Compound; Symmetry; System; Functional; Remark; Formation energy with Fermi level in mid gap [eV]
tetragonal Na2BeSiS4; #82; Si-on-S antisite, in the growth that favours it most; ML-r2SCAN+rVV10 with HSE06 band edges; further charges may be stable; 3.30
orthorhombic BeCl2; #72; Cl monovacancy, in the growth that favours it most; ML-r2SCAN+rVV10 with HSE06 band edges; further charges may be stable; 2.00